# Predictions of a model fitted to DFT for known or invented materials (not simulated directly)

* amorphous Si55La45 oxide: ML-HSE06 (remark: a learned potential made the glass) predicted band gap including tail states 5.77 eV
* a-Mg₀.₄₃Si₀.₃₆Al₀.₁₅Ta₀.₀₆O₁.₅₂₅: ML-HSE06 (remark: a learned potential made the glass) predicted band gap including tail states 5.36 eV
* a-Y₀.₅₈Si₀.₄₂O₁.₇₁: ML-r2SCAN (remark: a learned potential made the glass) predicted band gap including tail states 4.56 eV
* a-Si₀.₆₅Ta₀.₂₅Sc₀.₁O₂.₀₇₅: ML-HSE06 (remark: a learned potential made the glass) predicted band gap including tail states 5.20 eV
* amorphous Sb19Si5Se76: ML-HSE06 (remark: a learned potential made the glass) predicted E_g excluding tail states 1.66 eV
* a-S₆₈Sb₈Te₂₄: ML-r2SCAN+D3 (remark: a learned potential made the glass) predicted E_g excluding tail states 1.33 eV
* a-As₄₂S₂₃Se₃₅: ML-HSE06 (remark: a learned potential made the glass) predicted E_g excluding tail states 2.34 eV
* amorphous As13S6Se65Te16: ML-r2SCAN+D3 (remark: a learned potential made the glass) predicted E_g excluding tail states 1.36 eV
* a-Si₀.₈₃La₀.₁₇OxNy (N/(N+O) = 0.22): ML-r2SCAN (remark: a learned potential made the glass) predicted band gap including tail states 3.51 eV
* a-As₅₄Sb₁₂Se₂₁Te₁₃: ML-HSE06 (remark: a learned potential made the glass) predicted E_g excluding tail states 1.59 eV
* a-Ti₀.₅₃Si₀.₄₇O₂: ML-r2SCAN (remark: a learned potential made the glass) predicted band gap including tail states 3.12 eV
* amorphous Sb50Y39Mg11 oxide: ML-r2SCAN (remark: a learned potential made the glass) predicted band gap including tail states 3.15 eV
* a-Ta₀.₅₇Si₀.₄₃OxNy (N/(N+O) = 0.27): ML-HSE06 (remark: a learned potential made the glass) predicted band gap including tail states 3.36 eV
* a-Ga₁₃Ge₂₀S₆₇: ML-r2SCAN+D3 (remark: a learned potential made the glass) predicted E_g excluding tail states 2.15 eV
* a-Ga₉S₁₉Sb₇Se₆₅: ML-HSE06 (remark: a learned potential made the glass) predicted E_g excluding tail states 1.82 eV
* a-Si₀.₇₆Sr₀.₂₄OxNy (N/(N+O) = 0.08): ML-HSE06 (remark: a learned potential made the glass) predicted band gap including tail states 4.75 eV
* amorphous Sb78Mg11Al11 oxide: ML-r2SCAN (remark: a learned potential made the glass) predicted band gap including tail states 2.51 eV
* a-La₀.₃₇Al₀.₂₅Y₀.₂Te₀.₁₈O₁.₅₉: ML-r2SCAN (remark: a learned potential made the glass) predicted band gap including tail states 3.42 eV
* a-Si₀.₄₇Y₀.₃₆Sr₀.₁₂Ti₀.₀₅O₁.₇: ML-r2SCAN (remark: a learned potential made the glass) predicted band gap including tail states 3.69 eV
* a-Ga₁₆Sb₁₂Se₅₆Si₁₆: ML-r2SCAN+D3 (remark: a learned potential made the glass) predicted E_g excluding tail states 1.81 eV
* amorphous Sr57Si39Ti4 oxide: ML-r2SCAN (remark: a learned potential made the glass) predicted band gap including tail states 3.88 eV
* a-Ge₁₈Si₂₃Te₅₉: ML-HSE06 (remark: a learned potential made the glass) predicted E_g excluding tail states 1.53 eV
* a-As₄₄Ge₂₉Se₄Te₂₃: ML-r2SCAN+D3 (remark: a learned potential made the glass) predicted E_g excluding tail states 1.13 eV
* a-Ge₅S₆Si₂₃Te₆₆: ML-r2SCAN+D3 (remark: a learned potential made the glass) predicted E_g excluding tail states 1.24 eV
* a-Si₀.₈₁Al₀.₁₉O₁.₉₀₅: ML-HSE06 (remark: a learned potential made the glass) predicted band gap including tail states 6.12 eV
* a-As₄₁Ge₁₀Se₁₁Si₁₀Te₂₈: ML-HSE06 (remark: a learned potential made the glass) predicted E_g excluding tail states 1.62 eV
* a-Ga₇Ge₂₇Se₃₂Si₁₄Te₂₀: ML-r2SCAN+D3 (remark: a learned potential made the glass) predicted E_g excluding tail states 1.40 eV
* a-Al₀.₃₁Si₀.₃La₀.₂Mg₀.₁₉O₁.₅₅₅: ML-r2SCAN (remark: a learned potential made the glass) predicted band gap including tail states 4.29 eV
* amorphous Si21Sb33Ge13Te16Se17: ML-r2SCAN+D3 (remark: a learned potential made the glass) predicted E_g excluding tail states 1.15 eV
* a-Al₀.₅Si₀.₅OxNy (N/(N+O) = 0.27): ML-HSE06 (remark: a learned potential made the glass) predicted band gap including tail states 4.50 eV
* a-Si₀.₄₁Ta₀.₃₇Mg₀.₂₂O₁.₉₆₅: ML-HSE06 (remark: a learned potential made the glass) predicted band gap including tail states 5.01 eV
* a-Ta₀.₆₈Si₀.₃₂OxNy (N/(N+O) = 0.39): ML-HSE06 (remark: a learned potential made the glass) predicted band gap including tail states 3.16 eV